# Learned estimates of DFT results for possibly hypothetical materials (not first-principles results)

Compound & Space group & Case & Theory & Remark & Result \\
\hline
bilayer Na2TeO3 & - & - & ML-r2SCAN+rVV10 & this method failed a lab check & work of separation 0.33 J/m² \\
Hf$_{2}$N$_{2}$O & I4/mmm & oxygen-site fluorine (FO), in the growth limit that most favours this defect & ML-r2SCAN with HSE06 band edges & further charges may be stable & formation energy with Fermi level in mid gap 0.3 eV \\
glassy Hf$_{0.61}$Zn$_{0.2}$Ti$_{0.16}$Al$_{0.03}$O$_{x}$ & - & - & ML-r2SCAN meta-GGA & a learned potential made the glass & static dielectric constant 20 \\
IO$_{8}$Si$_{2}$Tm$_{3}$ (100) surface & Ima2 & - & ML-r2SCAN meta-GGA & 4f levels left out & ionization potential 6.2 eV \\
Ta$_{2}$C/InAlAs$_{2}$(001) Schottky junction & - & - & ML-r2SCAN with HSE06 band edges & this method failed a lab check & electron barrier 0.5 eV \\
GaN covered by a-Sr$_{0.7}$Al$_{0.3}$O$_{1.59}$N$_{0.18}$ & - & - & ML-r2SCAN with hybrid band edges & a learned potential made the glass; this method failed a lab check & electron barrier 1.7 eV \\
WIr on InGaAs2(001) & - & - & ML-r2SCAN meta-GGA & - & interface energy 1.3 J/m² \\
As$_{2}$BeSi$_{2}$ & I-4m2 & - & ML-r2SCAN meta-GGA & - & shear modulus 61 GPa \\